In₃Hf gate on SiO₂; ML-DFT (r2SCAN) (remark: a learned potential made the glass); W_sep (unrelaxed) 0.14 J m⁻²
AlGaAs₂(110) contacted by PdCoO₂; ML-DFT (r2SCAN); specific interface energy γ_i -2.90 J m⁻²
CuSSrTe₂Y [No. 63], (001)-oriented surface; ML-r2SCAN+rVV10; E_surf 0.66 J m⁻²
Ga₄Ru₉Si₂Zr₃ [No. 191]; ML-DFT (r2SCAN); predicted electronic band gap 0.00 eV
Ga₂Ni₃Zr [No. 194]; ML-DFT (r2SCAN); plasma frequency ω_p 4.11 eV
Sr2Nb2O5 [R-3m], (10-11) surface; ML-DFT (r2SCAN); E_surf 1.04 J m⁻²
La4TlTe2P2Se [P3m1]; ML-r2SCAN+rVV10; shear modulus G 26.1 GPa
MoZn gate on SiO₂; ML-DFT (r2SCAN) (remark: a learned potential made the glass; this method failed a lab check); effective work function 3.98 eV